Q: What does ML-r²SCAN give for Cu7Au2 [P-31m]?
A: The B0 is 159 GPa.

Q: What does ML-r2SCAN+rVV10 give for NaCl (100) on top of ZnO (10-10) (remark: this method failed a lab check)?
A: The work of separation per unit area is 0.7 J/m².

Q: What does ML-r2SCAN+rVV10 give for ZrO2-HfO2-SiO2 glass (32 mol% HfO2 and 27 mol% SiO2, balance ZrO2) (remark: a learned potential made the glass)?
A: The modulus of elasticity is 115 GPa.

Q: What does ML-r²SCAN give for Gd2LuNi9 [R-3m]?
A: The B0 is 145 GPa.